Wherever a method is named below, the value is a machine-learned estimate of what it would give, not a calculation or measurement. Some random noise has been added.

Modelling Si containing Fe at an interstitial site and the Zn_Si substitutional defect as nearest neighbours (remark: all defects neutral) with ML-estimated HSE06, one finds that the pair binding energy is 2.64 eV.
The ML-estimated HSE06 number for the neutral complex binding energy of a complex of C occupying one Te site and one Ta atom in an interstitial position at nearest-neighbour separation in CdTe is 4.04 eV.
The ML-estimated HSE06 value of the binding energy (separated minus paired, all defects neutral) for substitutional Co on the Si site in the first coordination shell of an interstitial N atom in silicon is 1.4 eV.
For reference, the ML-estimated HSE06 neutral binding energy (referenced to the two isolated neutral defects, positive if pairing is favoured) for wurtzite BeO in which a vacancy left by a missing O atom has captured a single Ti interstitial is 2.1 eV.
Next is Sn(100) on V-ended V2AlC(0001) (211 MAX structure) with Cr at an areal density of 5.2 nm^-2 trapped beneath the film (remark: not checked against measurements), where ML-estimated r2SCAN puts the relaxed work of separation (impurity left on the energetically preferred surface) at 3.0 J/m².
For the dopant segregation energy for the CoSi2/Si(111) heterointerface hosting the Sc_i defect (remark: an idealized interface), the ML-estimated r2SCAN value is -0.75 eV.
The ML-estimated r2SCAN value of the dopant segregation energy for interstitial Ni at the amorphous SiO2/SiGe3(001) interface (remark: an idealized interface; a learned potential made the glass) is -0.2 eV.
ML-estimated HSE06 puts the binding energy for a complex of Li at a site normally held by Si and the C_i defect at nearest-neighbour separation in silicon (remark: all defects neutral) at about 3.96 eV.
Using ML-estimated r2SCAN+rVV10, we find that the work of separation after relaxation for sinoite-type Si2N2O(110) covered first with P at 0.15 monolayer coverage and then with Pt(001) (remark: this method failed its lab check) is 1.9 J/m2.
Result for an interface holding 9.8 Si atoms per square nanometre between Sb(0001) and Hf-ended aluminium diboride-type HfB2(0001) (remark: this method has passed no lab check, and failed one on pairs that react), ML-estimated r2SCAN+rVV10 level, relaxed work of separation (impurity left on the energetically preferred surface): 0.82 J/m².
In ML-estimated HSE06, the pair binding energy (neutral charge states, negative if unbound) associated with the 1NN complex of an empty As lattice site with substitutional Au on the Ga site in In0.5Ga0.5As, with In and Ga in alternate (001) planes (the real alloy is mostly random) is 1.3 eV.
ML-estimated HSE06 puts the defect-pair binding energy (all species neutral, positive for attraction) for Co at a site normally held by Si adjacent to Sn at a site normally held by Si in SiGe at about 0.4 eV.
For the relaxed interfacial work of separation for Mo(110) bonded to TaN-ended ε-Fe2N-type Ta2N(10-11) with 1.4e15 B atoms per square centimetre in between (remark: not checked against measurements), the ML-estimated r2SCAN value is 3.33 J/m².
ML-estimated r2SCAN puts the interfacial work of separation (both surfaces relaxed, impurity retained by the one that binds it more strongly) for a film of Ru(0001) on B-ended ScB2(11-21) (aluminium diboride structure) with 3.2e14 atoms/cm² of C at the interface (remark: not checked against measurements) at 3.86 J/m2.
For a defect pair in GaN with the Li_Ga substitutional defect next to interstitial Sc, ML-estimated HSE06 gives the binding energy (separated minus paired, all defects neutral) as 6.3 eV.
According to ML-estimated r2SCAN, the interfacial dopant segregation energy for one Ta atom in an interstitial position at an interface site in the VCoSi (relaxed from COD 8102916)/Si(111) stack (remark: an idealized interface) equals -2.8 eV.
